Properties predicted by machine learning for known or invented materials (not simulated directly)

When a dilute Sn solute in Ir (Fm-3m) is calculated with ML-r2SCAN meta-GGA, the heat of solution from its element is 0.57 eV.

We ran ML-r2SCAN meta-GGA on an isolated Sn solute atom in elemental barium (Fd-3m, No. 227) and found that its heat of solution from its element is -1.29 eV.

We ran ML-r2SCAN meta-GGA on an isolated Ca solute atom in elemental chromium (Im-3m, No. 229) and found that its heat of solution from its element is 3.74 eV.

We ran ML-r2SCAN meta-GGA on an isolated Y solute atom in elemental magnesium (Fm-3m, No. 225) and found that its heat of solution from its element is 0.11 eV.